Machine-learning estimates, not calculations

When W on Ga's site next to interstitial Co in CuAu-I ordered InGaAs2 (space group P-4m2) (an ordered alloy) is calculated with ML-estimated HSE06 hybrid DFT (remark: shallow levels aren't counted), the transition level above valence band (+2/+1) is 0.53 eV.
When the (S_C–Zr_C) defect complex in 4H-SiC is calculated with estimated HSE06 hybrid DFT (remark: shallow levels aren't counted), the transition level above valence band (+4/+3) is 0.1 eV.
When the (V_Hf–Oᵢ) defect complex in monoclinic HfO₂ (space group P2₁/c, No. 14) is calculated with estimated HSE06 hybrid DFT (remark: shallow levels aren't counted), the transition level above valence band (+1/0) is 1.06 eV.
When Sn on Zn's site next to Sn on Zn's site in zinc-blende ZnSe (space group F-43m) is calculated with ML-estimated HSE06 hybrid DFT (remark: shallow levels aren't counted), the transition level above valence band (+2/0) is 1.63 eV.
We ran ML-HSE06 hybrid DFT on Sc on Si's site next to Zn on Hf's site in HfSiO4 (space group I41/amd) (remark: shallow levels aren't counted) and found that its transition level above valence band (+1/0) is 0.42 eV.
We ran surrogate HSE06 hybrid DFT on the (Crᵢ–Hᵢ) defect complex in zincblende GaP (remark: shallow levels aren't counted) and found that its transition level above valence band (0/-1) is 1.98 eV.
When the (Cl_N–Hf_Ga) defect complex in wurtzite GaN is calculated with surrogate HSE06 hybrid DFT (remark: shallow levels aren't counted), the transition level above valence band (+3/+1) is 2.39 eV.
When the (C_La–Fᵢ) defect complex in A-type La₂O₃ is calculated with ML-predicted HSE06 hybrid DFT (remark: shallow levels aren't counted), the transition level above valence band (-2/-4) is 4.19 eV.
When the (B_Si–Te_O) defect complex in sinoite (Si₂N₂O) is calculated with ML-predicted HSE06 hybrid DFT (remark: shallow levels aren't counted), the transition level above valence band (0/-1) is 2.61 eV.
We ran surrogate HSE06 hybrid DFT on the (Ag_Ga–As_O) defect complex in β-Ga₂O₃ (space group C2/m, No. 12) (remark: shallow levels aren't counted) and found that its transition level above valence band (-1/-2) is 3.22 eV.
We ran ML-predicted HSE06 hybrid DFT on the (F_O–Ti_Al) defect complex in θ-Al₂O₃ (space group C2/m, No. 12) (remark: shallow levels aren't counted) and found that its transition level above valence band (+2/+1) is 2.82 eV.
When the (Be_Hf–Si_Hf) defect complex in ZrHfO₄ (space group Pc, No. 7) (ordered arrangement of the alloy atoms) is calculated with ML-estimated HSE06 hybrid DFT (remark: shallow levels aren't counted), the transition level above valence band (+2/+1) is 0.59 eV.
When the (F_O–S_O) defect complex in alpha-quartz SiO₂ (space group P3₂21, No. 154) is calculated with ML-predicted HSE06 hybrid DFT (remark: shallow levels aren't counted), the transition level above valence band (+1/-1) is 5.11 eV.
When the (Ta_Al–Ta_La) defect complex in rhombohedral perovskite AlLaO₃ is calculated with ML-estimated HSE06 hybrid DFT (remark: shallow levels aren't counted), the transition level above valence band (0/-1) is 4.94 eV.
We ran ML-HSE06 hybrid DFT on the (Mo_In–Inᵢ) defect complex in cubic In₂O₃ (remark: shallow levels aren't counted) and found that its transition level above valence band (+4/+3) is 1.76 eV.
We ran estimated HSE06 hybrid DFT on the (Al_B–Cl_As) defect complex in c-BAs (remark: shallow levels aren't counted) and found that its transition level above valence band (+1/0) is 1.11 eV.
When the (Cᵢ–Cuᵢ) defect complex in diamond cubic Si is calculated with surrogate HSE06 hybrid DFT (remark: shallow levels aren't counted), the transition level above valence band (+1/0) is 0.45 eV.
We ran estimated HSE06 hybrid DFT on Al on Ge's site next to Zn on Ge's site in diamond-cubic Ge (space group Fd-3m) (remark: shallow levels aren't counted) and found that its transition level above valence band (-2/-3) is 0.52 eV.
We ran ML-predicted HSE06 hybrid DFT on the (Mo_Al–V_Al) defect complex in zincblende AlAs (space group F4̄3m, No. 216) (remark: shallow levels aren't counted) and found that its transition level above valence band (+2/+1) is 0.13 eV.
We ran ML-predicted HSE06 hybrid DFT on the (Hf_Zn–La_Zn) defect complex in zincite (ZnO) (remark: shallow levels aren't counted) and found that its transition level above valence band (+3/+2) is 2.31 eV.
When the (C_N–C_N) defect complex in beta-Si₃N₄ (space group P6₃/m, No. 176) is calculated with estimated HSE06 hybrid DFT (remark: shallow levels aren't counted), the transition level above valence band (+2/+1) is 0.85 eV.
When the (Ba_Zr–Sr_Zr) defect complex in baddeleyite (ZrO₂) is calculated with surrogate HSE06 hybrid DFT (remark: shallow levels aren't counted), the transition level above valence band (0/-2) is 1.59 eV.
We ran ML-estimated HSE06 hybrid DFT on the (V_In–Clᵢ) defect complex in zincblende InP (remark: shallow levels aren't counted) and found that its transition level above valence band (0/-1) is 0.5 eV.
When the (Cl_O–Mo_Ti) defect complex in anatase TiO₂ is calculated with ML-predicted HSE06 hybrid DFT (remark: shallow levels aren't counted), the transition level above valence band (+2/+1) is 3.12 eV.